Source of all values: a machine-learned model estimating the named method's output, not calculations or measurements. Some random noise has been added.

ML-predicted r2SCAN puts the relaxed work of separation for Pt(111) on In2O3(11-20) (corundum structure) with 4.4 atoms of N per square nanometre where the two meet (remark: not checked against measurements) at about 0.60 J/m².
Going by ML-predicted r2SCAN, the segregation energy (minimum dopant energy over interface sites minus its energy within the semiconductor) for the Ag_i defect located at the Si(001)/Ni2Ga3 (relaxed from COD 7221118) boundary (remark: an idealized interface) should be -2.5 eV.
The ML-predicted r2SCAN value of the interfacial segregation energy (energy at the preferred interface site, taking the semiconductor interior as zero) for the O interstitial sitting between the V4As3 film and the Si(111) surface (remark: an idealized interface) is about -0.2 eV.
The ML-predicted r2SCAN functional places the minimum segregation energy (interface minus semiconductor interior, at the most favourable site) for TiSi2 on Ge(001) with C on the Ge sublattice at the interface (remark: an idealized interface) at -1.4 eV.
For the segregation energy of one Se atom in place of a host Ge atom sitting between the PtSi film and the Ge(110) surface (remark: an idealized interface), ML-predicted r2SCAN yields about -2.1 eV.
The table lists the ML-predicted HSE06 association energy (energy released on pairing, with all species neutral) for one O atom in an interstitial position in the first coordination shell of a single Si atom replacing N in bulk hexagonal BN as about 2.9 eV.
With ML-predicted HSE06, the binding energy (energy released when two neutral defects form a neutral pair) for Te at a site normally held by Sb directly beside N substituting for Sb in zinc-blende GaSb is 0.89 eV.
The ML-predicted HSE06 value of the trapping energy (energy released when the neutral cluster binds one more neutral interstitial) for a complex of one vacancy and four Sb on adjoining lattice sites in germanium after capturing Ru at an interstitial site is 1.5 eV.
Next is one H atom in an interstitial position trapped by a complex of one vacancy and two S on adjoining lattice sites in Ge, where ML-predicted HSE06 puts the sequential binding energy (energy with which the preformed neutral cluster holds one further neutral interstitial) at about 2.3 eV.
The ML-predicted HSE06 prediction for the binding energy (drop in energy from two distant neutral defects to one neutral pair) of an empty Zn lattice site as a nearest neighbour of Sb on the Zn sublattice in zinc-blende ZnS is 4.1 eV.
Modelling a film of CoAl(110) on tungsten carbide-type TaN(10-10) with Si impurities at 4.0e14 cm⁻² at the interface (remark: this method has passed no lab check, and failed one on pairs that react) with ML-predicted r2SCAN+rVV10, one finds that the relaxed interfacial work of separation is 1.3 J/m2.
When ZnS (F-43m) containing the Mo_Zn substitutional defect and Re occupying one Zn site as nearest neighbours (remark: all defects neutral) is treated with ML-predicted HSE06, the defect-defect binding energy is 0.94 eV.
Within ML-predicted r2SCAN, the interface segregation energy (lowest-energy interface site minus semiconductor bulk site) for the Sc_i defect sitting between the ReSi film and the SiGe(001) surface (remark: an idealized interface) comes to about -2.4 eV.
Question: For the interface between Cd(0001) and SiC(110) (zinc blende structure) containing O at an areal density of 10.6 nm^-2 (remark: this method failed its lab check), what is the impurity-modified work of separation in ML-predicted r2SCAN+rVV10? Answer: 1.5 J/m2.
Turning to the first-neighbour pair formed by As at a site normally held by O and N at an interstitial site in monoclinic ZrO2, the ML-predicted HSE06 pairing energy (isolated neutral defects minus neutral pair, positive if bound) amounts to 2.9 eV.
For the interface between Pt(111) and RuO2(100) (rutile structure) containing F at a coverage of 2/3 ML (remark: not checked against measurements), the relaxed separation work (lower of the values for leaving the impurity on the film or on the substrate) at the ML-predicted r2SCAN level of theory is 1.3 J/m2.
The ML-predicted r2SCAN+rVV10 result for the interfacial work of separation of Sr(001) on Zr-ended ZrB2(0001) (aluminium diboride structure) with 7.7e14 F atoms per square centimetre where the two meet (remark: this method has passed no lab check, and failed one on pairs that react) is about 1.0 J/m2.
